Surrogate-model predictions

Calculations on MgSiN2(010) with a GeS(001) overlayer with estimated r2SCAN+rVV10 yield a separation work of 0.74 J m-2.